Learned estimates of DFT results for known or invented materials.

Calculations on melt-quenched amorphous Si0.66Na0.2Li0.14Ox with ML-r²SCAN+rVV10 (remark: a learned potential made the glass) yield a Young's modulus of 57 GPa.

Calculations on melt-quenched amorphous lanthanum aluminum oxynitride (La0.64Al0.36O0.896N0.403) with ML-r²SCAN+rVV10 (remark: a learned potential made the glass) yield a Young's modulus of 89 GPa.

Calculations on melt-quenched amorphous Bi0.5Pb0.39Ba0.11Ox with ML-r²SCAN+rVV10 (remark: a learned potential made the glass) yield a Young's modulus of 30.1 GPa.

Calculations on melt-quenched amorphous Te0.56Ge0.22Se0.18S0.04 with ML-r²SCAN+rVV10 (remark: a learned potential made the glass) yield a Young's modulus of 18.2 GPa.

With ML-r²SCAN+rVV10, we obtain for melt-quenched amorphous Al0.34Sr0.31Nb0.2Hf0.15Ox (remark: a learned potential made the glass) a Young's modulus of 85 GPa.

With ML-r²SCAN+rVV10, we obtain for melt-quenched amorphous B0.48Nb0.19Mg0.18Ba0.15Ox (remark: a learned potential made the glass) a Young's modulus of 57 GPa.

With ML-r²SCAN+rVV10, we obtain for melt-quenched amorphous indium zinc tin oxide (Zn/(In+Zn+Sn) = 0.24, Sn/(In+Zn+Sn) = 0.14) (remark: a learned potential made the glass) a Young's modulus of 109 GPa.

Calculations on amorphous Nb46Hf37W17 oxide with ML-r²SCAN+rVV10 (remark: a learned potential made the glass) yield a Young's modulus of 72 GPa.

Calculations on melt-quenched amorphous In0.82Hf0.12Ga0.06Ox with ML-r²SCAN+rVV10 (remark: a learned potential made the glass) yield a Young's modulus of 113 GPa.

Calculations on amorphous Co48B33Fe19 with ML-r2SCAN (remark: a learned potential made the glass; the modulus is about 15% above a fully relaxed glass's) yield a Young's modulus of 211 GPa.

With ML-r²SCAN+rVV10, we obtain for melt-quenched amorphous Ti0.72Ta0.22Ba0.06Ox (remark: a learned potential made the glass) a Young's modulus of 107 GPa.

Calculations on melt-quenched amorphous Ta0.63Ti0.3Zr0.07Ox with ML-r²SCAN+rVV10 (remark: a learned potential made the glass) yield a Young's modulus of 100 GPa.

Calculations on melt-quenched amorphous AlLaOx (Al:La = 77:23) with ML-r²SCAN+rVV10 (remark: a learned potential made the glass) yield a Young's modulus of 117 GPa.

With ML-r²SCAN+rVV10, we obtain for amorphous La40Al35Hf25 oxide (remark: a learned potential made the glass) a Young's modulus of 105 GPa.

With ML-r²SCAN+rVV10, we obtain for melt-quenched amorphous As0.55Te0.26Ga0.19 (remark: a learned potential made the glass) a Young's modulus of 31.3 GPa.

With ML-r2SCAN, we obtain for a-Ni0.39Cu0.21B0.2Zr0.2 (remark: a learned potential made the glass; the modulus is about 15% above a fully relaxed glass's) a Young's modulus of 127 GPa.